SnSb2Te4(0001)/tetragonal ZrO2(100) heterojunction; ML-r²SCAN+rVV10 with HSE06 band edges; E_v(film) - E_v(substrate): 2.33 eV
(001)-oriented YPd2Cu6Zn4 surface in #71; ML-BEEF-vdW, on RPBE's structures; BEEF-vdW adsorption energy of CO: -0.98 eV
Sc10RuSn5N in #157; ML-r²SCAN; estimated band-gap energy: 0.00 eV
amorphous Ge12Ga9Se68S11; ML-HSE (remark: a learned potential made the glass); estimated E_g excluding tail states: 2.13 eV
amorphous Te48Ta33Al19 oxide; ML-r²SCAN (remark: a learned potential made the glass); form. energy: -2.27 eV/atom
Ba2HoCu4AgO6 in #141; ML-TASK (remark: 4f levels left out); estimated band-gap energy: 2.24 eV
I41md NbAs(001) on P4/nmm LaCuOS(001); ML-r²SCAN+rVV10 with HSE06 band edges (remark: this method failed a lab check); Schottky barrier height for electrons: 1.40 eV
CaBeCo2F10 in #12; ML-r²SCAN+U; hole effective mass: 16.5 mₑ